Learned estimates of DFT results for known or invented materials

ML-r2SCAN gives Sc6AlSn in P4/mmm a lowest plasmon frequency of 13.7 eV.

ML-r2SCAN gives La₈Si₅As in I4̄ a lowest plasmon frequency of 12.4 eV.

ML-r2SCAN predicts that CaY₂Cu₆ in P6/mmm has a lowest plasmon frequency of 11.2 eV.

ML-r2SCAN gives La6N3SeO2 in C2/m a lowest plasmon frequency of 2.0 eV.

ML-r2SCAN gives MoCuSn₂ in P3̄m1 a lowest plasmon frequency of 15.7 eV.

ML-r2SCAN predicts that Sr₂Ag₄Zn₃ in Fmmm has a lowest plasmon frequency of 8.6 eV.

ML-r2SCAN predicts that Sc₂GaCu₆ in C2/m has a lowest plasmon frequency of 13.4 eV.

ML-r2SCAN gives Ca₂Pd₆SiP in P2₁/m a lowest plasmon frequency of 12.8 eV.